According to ML-DFT-r2SCAN, the N_Li + Li_N antisite pair in LiZrON (Cmcm) (charge: 0) has an energy to exchange two nearby atoms of 5.80 eV.
At the ML-r2SCAN+rVV10 level, amorphous Se53Te20Ge18Sb9 (remark: a learned potential made the glass) shows a formation energy of -0.11 eV/atom.
At the ML-r2SCAN+rVV10 level, Cs2GeSe2S (C2/m) shows a hole mass of 2.71 m_e.
According to ML-r2SCAN+rVV10 with HSE06 band edges, P-4m2 InGaSb2(100) [zincblende (110)] on P63mc CdSe(11-20) has a valence offset (film less substrate) of 1.38 eV.
At the ML-DFT-r2SCAN level, AlCu on amorphous Al2O3 (remark: a learned potential made the glass; this method failed a lab check) shows an effective work function of 3.86 eV.
At the ML-DFT-r2SCAN level, amorphous Al2O3-Sc2O3 (29 mol% Sc2O3, balance Al2O3) (remark: a learned potential made the glass) shows an estimated gap with tail states of 4.17 eV.
At the ML-r2SCAN+rVV10 level, Ga2Se5F14 (C2/c) shows a mean electron effective mass of 4.5 electron masses.
According to ML-DFT-r2SCAN, CdPa2S6 (Pnnm) has a hole mass of 0.98 m_e.
According to ML-DFT-r2SCAN, HfTaN (P4/nmm) has a bulk modulus of 240 GPa.
According to ML-DFT-r2SCAN, Ag6SeTeCl2 (P1) has a hole mass of 1.00 m_e.
According to ML-r2SCAN+rVV10 with HSE06 band edges, HfN(100)/monolayer WSe2 (remark: this method failed a lab check) has an electron barrier of 0.42 eV.
At the ML model of the study of a defect (r2SCAN+rVV10, against HSE06's band edges) level, the point defect F_i in Bi4As2Se3 (P-3m1) (remark: further charges may be stable) shows a defect's formation energy in mid-gap, under the growth that favours it of 0.72 eV.
At the ML-HSE06 + SOC level, CdS1−xSex (x = 0.3125)/InxAl1−xAs (x = 0.375), coherently strained to (110)-oriented In0.25Ga0.75As (remark: this method failed a lab check) shows a hole barrier from the first layer into the second of -0.88 eV.
At the ML-DFT-r2SCAN level, the (101) surface of ThRuSi3 (I4mm) shows a surface energy of 1.67 J/m².
At the ML-DFT-r2SCAN level, the Pt2Ge/c-BN(001) interface shows an interface energy of 4.41 J/m².
At the ML-DFT-r2SCAN level, Ti4Si2CN (P-3m1) shows a bulk modulus of 185 GPa.
At the ML-DFT-r2SCAN level, Pb4Ir3WO14 (R-3m) shows a bulk modulus of 165 GPa.
According to ML-HSEsol, NaMg7Ca23BS32 (Cm) has a formation energy of -2.09 eV per atom.
At the ML-DFT-r2SCAN level, amorphous Al0.53Si0.43Ti0.04O0.92N0.54 (remark: a learned potential made the glass) shows a formation energy of -2.28 eV/atom.
According to ML-r2SCAN+U+rVV10, AgRbMoBr6 (P-31c) has a mean electron effective mass of 2.72 electron masses.
At the ML-DFT-r2SCAN level, SnCaMnS3 (Cmcm) shows a hole mass of 1.22 m_e.
At the ML-HSE06 + SOC level, InxGa1−xP (x = 0.8125)/In0.8125Al0.1875As0.9375P0.0625, coherently strained to (001)-oriented InP (remark: this method failed a lab check) shows a hole barrier from the first layer into the second of -0.34 eV.
According to ML-DFT-r2SCAN, LuCu4Be (R3m) has a plasma frequency of 5.04 eV.
According to ML-r2SCAN with HSE06's shift, amorphous Nb2O5-doped B2O3 (24 mol% Nb2O5) (remark: a learned potential made the glass; this method failed a lab check) has an estimated Tauc gap of 4.69 eV.
According to ML-DFT-r2SCAN, the (01-12) surface of PdGaO2 (R-3m) has a work function of 4.92 eV.
According to ML-DFT-r2SCAN, the (011) surface of Ba3Ga2O6 (P-1) (from the bulk band edges) has an ionization potential of 4.36 eV.
According to ML-DFT-HSE06, the point defect H_i in bismuth triiodide (P-31m) (remark: further charges may be stable) has a transition level above valence band (+1/0) of 1.76 eV.
At the ML-r2SCAN+rVV10 with HSE06 band edges level, W5Si3(110) deposited on triclinic HfZrO4(101) [baddeleyite (-101)] (remark: this method failed a lab check) shows an electron barrier of 1.49 eV.
At the ML-DFT-r2SCAN level, Ti4NiPd (P4/mmm) shows a bulk modulus of 152 GPa.
According to ML-HSE06 + SOC, AlxGa1−xSb (x = 0.4375)/AlxGa1−xSb (x = 0.875), coherently strained to (001)-oriented GaSb (remark: this method failed a lab check) has a hole barrier from the first layer into the second of 0.20 eV.
At the ML model of a dielectric-dependent hybrid + SOC level, LaLuO3/KNbO3, coherently strained to (001)-oriented LaAl0.5Y0.5O3 (remark: this method failed a lab check) shows a hole barrier from the first layer into the second of 0.26 eV.
At the ML-r2SCAN+rVV10 level, YP(100)/CaSb2O6(11-20) (remark: this method failed a lab check) shows a work of separation of 1.64 J/m².